Predictions of a model fitted to DFT for possibly hypothetical materials (not calculations)

Q: What does ML-r2SCAN give for GaInCd<sub>2</sub>Si<sub>2</sub>N<sub>6</sub> (I-42d)?
A: The electronic permittivity by r2SCAN is 5.58.

Task: estimate the ML-r2SCAN result for SrMg3GeAs4 (Cm).
Answer: electronic permittivity by r2SCAN 9.9